Crystal & Space group & Theory & Estimated E$_{gap}$ [eV] \\
\hline
As$_{8}$In$_{7}$O$_{32}$Os & C2/m, monoclinic & ML-HSE06 & 1.84 \\
HfNa$_{2}$O$_{6}$Re & I4/m, tetragonal & ML-HSE06 & 0.08 \\